Estimated by a model fitted to DFT

Formula; Symmetry; System; Functional; Result
rhombohedral LaAlO3; R-3c; one K atom in place of a host Al atom directly beside P substituting for Al; ML-HSE06; charge-conserving binding energy for K_Al(0) + P_Al(+2) → K_Al–P_Al(+2) 0.62 eV
wurtzite AlN; -; Sn substituting for Al beside Ca on the Al site; surrogate HSE06; charge-neutral pair binding energy 4.2 eV
α-quartz SiO2; -; nearest-neighbor pair of interstitial lithium and an As_Si substitution; ML-HSE06; binding energy (positive if they attract) (As_Si(-1) + Li_i(+1) → As_Si–Li_i(0)) 1.79 eV
orthorhombic Si2N2O; -; substitutional manganese on the silicon sublattice beside substitutional potassium on the silicon sublattice; surrogate HSE06; binding energy (positive if they attract) (K_Si(+1) + Mn_Si(+1) → K_Si–Mn_Si(+2)) 0.34 eV
B1 MgO; -; interstitial Mn beside substitutional Ti on the Mg sublattice; estimated HSE06; binding energy (positive if they attract) (Ti_Mg(+1) + Mn_i(+2) → Ti_Mg–Mn_i(+3)) -0.5 eV
α-Al2O3; -; complex of a silver atom occupying an aluminum site and a lithium atom occupying an aluminum site; ML-estimated HSE06; pair binding energy at total charge +1 0.92 eV
zinc-blende CdTe; -; N_i defect immediately neighbouring an interstitial C atom; surrogate HSE06; fixed-charge binding energy for C_i(0) + N_i(-1) → C_i–N_i(-1) 0.99 eV
zinc-blende SiGe; F-43m; first-neighbour pair formed by a single Y atom replacing Ge and a single C atom replacing Si, an ordered alloy; surrogate HSE06; E_B (neutral) 0.92 eV
4H-SiC; -; gallium substituting for carbon next to hafnium substituting for carbon; surrogate HSE06; binding energy (positive if they attract) (Ga_C(0) + Hf_C(+2) → Ga_C–Hf_C(+2)) 1.14 eV
alpha-BeO; -; Ta-on-Be substitution adjacent to interstitial F; ML-estimated HSE06; energy lowering upon pairing, Ta_Be(-1) + F_i(-1) → Ta_Be–F_i(-2) 1.25 eV
crystalline InGaZnO4, with Ga and Zn ordered in rows; -; Li at an interstitial site next to the P_O substitutional defect; ML-HSE06; binding energy (attraction positive) for P_O(+5) + Li_i(+1) → P_O–Li_i(+6) -1.45 eV
ferroelectric orthorhombic HfO2; -; single Y atom replacing Hf and a vacant Hf site on neighbouring sites; ML-predicted HSE06; binding energy of the complex formed via Y_Hf(-1) + v_Hf(0) → Y_Hf–v_Hf(-1) 0.37 eV
CaF2; Fm-3m; nearest-neighbour pair of the C_F substitutional defect and a vacancy left by a missing Ca atom; surrogate HSE06; association energy for C_F(0) + v_Ca(-2) → C_F–v_Ca(-2) 0.64 eV
silicon; -; Au in place of one Si atom beside an Ag_Si substitution; estimated HSE06; binding energy of the complex formed via Ag_Si(0) + Au_Si(-1) → Ag_Si–Au_Si(-1) 1.71 eV
rutile SnO2; -; complex of one La atom in place of a host Sn atom and a single Zn atom replacing Sn at nearest-neighbour separation; surrogate HSE06; binding energy in the neutral charge state 1.41 eV
β-Ga2O3; -; nearest-neighbor pair of Ti in place of one Ga atom and B substituting for Ga; ML-estimated HSE06; neutral complex dissociation energy 0.14 eV